Estimated by a model fitted to DFT

Lu₂Ti₂O₇(100)/YN(100) interface by surrogate r2SCAN+rVV10 -> work of separation 1.12 J/m²
LaNi₂(110)/ScAl₃(111) interface by surrogate r2SCAN+rVV10 -> work of separation 2.86 J/m²
Cmcm YGe3(001) on Immm Na2PtO2(011) by surrogate r2SCAN+rVV10 (remark: this method failed a lab check: work of separation) -> work of separation 0.84 J/m²
NbSe₂(0001)/MgAl₂C₂(0001) interface by surrogate r2SCAN+rVV10 (remark: this method failed a lab check: work of separation) -> work of separation 1.42 J/m²
TaO₂(100)/NdPt₂(110) interface by surrogate r2SCAN+rVV10 -> work of separation 1.87 J/m²
ThGe(100)/YMg(100) interface by surrogate r2SCAN+rVV10 -> work of separation 1.98 J/m²
Hf₃Ge(100)/Th(100) interface by surrogate r2SCAN+rVV10 -> work of separation 2.72 J/m²
Al(110)/BiOI(001) interface by surrogate r2SCAN+rVV10 (remark: this method failed a lab check: work of separation) -> work of separation 0.34 J/m²
RuO₂(101)/Sr₃P₂O₈(0001) interface by surrogate r2SCAN+rVV10 (remark: this method failed a lab check: work of separation) -> work of separation 0.66 J/m²
R-3c TeO3(0001) on R-3c AlF3(0001) by surrogate r2SCAN+rVV10 -> work of separation 1.62 J/m²
R-3m RbLaO2(10-14) on Cmce P(010) by surrogate r2SCAN+rVV10 -> work of separation 0.47 J/m²
NbSe₃(101̄)/Pt₂Si₃(0001) interface by surrogate r2SCAN+rVV10 -> work of separation 0.82 J/m²
LaPt₂(100)/Ba₂HfS₄(001) interface by surrogate r2SCAN+rVV10 (remark: this method failed a lab check: work of separation) -> work of separation 1.13 J/m²
RhSi(100)/fcc Co(100) interface by surrogate r2SCAN+rVV10 -> work of separation 3.68 J/m²
Pm-3m PrMg(100) on Fddd TiGe2(111) by surrogate r2SCAN+rVV10 -> work of separation 2.5 J/m²
YPt₂(110)/Li₂S(110) interface by surrogate r2SCAN+rVV10 (remark: this method failed a lab check: work of separation) -> work of separation 1.32 J/m²